# Approximate values from a learned model for real and hypothetical materials

With ML-r2SCAN, we obtain for triclinic Ba$_2$GdY$_7$O$_{14}$ (No. 2) (remark: without LO-TO splitting) a top optical phonon of 614 cm⁻¹.
With ML-r2SCAN+U, we obtain for Y3TmFe4O12 (Pm) (remark: without LO-TO splitting) a top optical phonon of 664 cm⁻¹.
With ML-r2SCAN, we obtain for triclinic Cr$_2$GaHgSe$_2$S$_3$ (No. 1) (remark: without LO-TO splitting) a top optical phonon of 362 cm⁻¹.
Calculations on rhombohedral Bi$_2$Si$_3$Se$_6$ (No. 160) with ML-r2SCAN+rVV10 (remark: without LO-TO splitting) yield a top optical phonon of 379 cm⁻¹.
With ML-r2SCAN, we obtain for HBO2 (P1) (remark: without LO-TO splitting) a top optical phonon of 3349 cm⁻¹.
With ML-r2SCANh, we obtain for tetragonal calcium tellurate (No. 88) (remark: without LO-TO splitting) a top optical phonon of 815 cm⁻¹.
With ML-r2SCAN, we obtain for LuAl3Te2SN2 (C2/m) (remark: without LO-TO splitting) a top optical phonon of 848 cm⁻¹.
With ML-r2SCAN, we obtain for Zr2SnNiSb2 (R3m) (remark: without LO-TO splitting) a top optical phonon of 223 cm⁻¹.
Calculations on monoclinic Ti$_6$Sn$_7$O$_{26}$ (No. 14) with ML-r2SCAN (remark: without LO-TO splitting) yield a top optical phonon of 815 cm⁻¹.
With ML-r2SCAN+rVV10, we obtain for ZnLuGaO4 (R3m) (remark: without LO-TO splitting) a top optical phonon of 676 cm⁻¹.
Calculations on Ni2Pd5 (I4/mmm) with ML-r2SCAN (remark: without LO-TO splitting) yield a top optical phonon of 234 cm⁻¹.
With ML-r2SCAN, we obtain for monoclinic CaYbF$_5$ (No. 15) (remark: without LO-TO splitting) a top optical phonon of 509 cm⁻¹.
With ML-r2SCAN, we obtain for orthorhombic Sr$_3$HfF$_{10}$ (No. 63) (remark: without LO-TO splitting) a top optical phonon of 549 cm⁻¹.
With ML-r2SCAN+rVV10, we obtain for triclinic RbIn$_3$Al$_4$Se$_8$ (No. 1) (remark: without LO-TO splitting) a top optical phonon of 421 cm⁻¹.
Calculations on K2Al4SnTe8 (C2) with ML-r2SCAN (remark: without LO-TO splitting) yield a top optical phonon of 358 cm⁻¹.
With ML-r2SCAN+U, we obtain for YNbAsO (P4/nmm) (remark: without LO-TO splitting) a top optical phonon of 479 cm⁻¹.
With ML-r2SCAN, we obtain for orthorhombic molybdic anhydride (No. 19) (remark: without LO-TO splitting) a top optical phonon of 1037 cm⁻¹.
Calculations on Zn4OTe3 (P-43m) with ML-r2SCAN (remark: without LO-TO splitting) yield a top optical phonon of 339 cm⁻¹.
With ML-r2SCAN, we obtain for rhombohedral cadmium metasilicate (No. 167) (remark: without LO-TO splitting) a top optical phonon of 856 cm⁻¹.
Calculations on monoclinic ordered Cs$_{0.5}$K$_{0.5}$DyO$_2$ (No. 4) with ML-r2SCAN (remark: without LO-TO splitting) yield a top optical phonon of 561 cm⁻¹.
Calculations on orthorhombic ordered Ba$_2$ScAl$_{0.5}$In$_{0.5}$Se$_5$ (No. 36) with ML-r2SCAN+rVV10 (remark: without LO-TO splitting) yield a top optical phonon of 400 cm⁻¹.
With ML-r2SCAN+rVV10, we obtain for monoclinic K$_3$BP$_2$ (No. 15) (remark: without LO-TO splitting) a top optical phonon of 1134 cm⁻¹.
With ML-r2SCAN+rVV10, we obtain for trigonal BiSbS$_3$ (No. 162) (remark: without LO-TO splitting) a top optical phonon of 287 cm⁻¹.
With ML-r2SCAN, we obtain for monoclinic rubidium hexafluorozirconate (No. 15) (remark: without LO-TO splitting) a top optical phonon of 544 cm⁻¹.
With ML-r2SCAN, we obtain for trigonal KBaTiTaO$_6$ (No. 144) (remark: without LO-TO splitting) a top optical phonon of 857 cm⁻¹.
With ML-r2SCAN+rVV10, we obtain for triclinic ordered Al$_{1.5}$Ga$_{0.5}$SnSe (No. 2) (remark: without LO-TO splitting) a top optical phonon of 363 cm⁻¹.
Calculations on triclinic CuHfF$_6$ (No. 2) with ML-r2SCAN (remark: without LO-TO splitting) yield a top optical phonon of 636 cm⁻¹.
With ML-r2SCAN+D4, we obtain for hexagonal cadmium hydroxide chloride (No. 186) (remark: without LO-TO splitting) a top optical phonon of 3775 cm⁻¹.
With ML-HSE06, we obtain for C22H22O4 (P-1) (remark: without LO-TO splitting) a top optical phonon of 3227 cm⁻¹.
With ML-r2SCAN+rVV10, we obtain for monoclinic Al$_2$SiO$_5$ (No. 6) (remark: without LO-TO splitting) a top optical phonon of 1107 cm⁻¹.
Calculations on monoclinic ThAs$_4$O$_8$ (No. 15) with ML-r2SCAN (remark: without LO-TO splitting) yield a top optical phonon of 863 cm⁻¹.
Calculations on double half-Heusler Ti$_2$Ni$_2$InSb with ML-r2SCAN (remark: without LO-TO splitting) yield a top optical phonon of 271 cm⁻¹.